- stack with a mixed oxide of silver (50%) and technetium (50%) between amorphous SiO$_{2}$ and amorphous HfO$_{2}$: ML-DFT-r2SCAN (remark: a learned potential made the glass; this method failed a lab check; the HfO2 is largely crystalline) threshold shift -0.64 V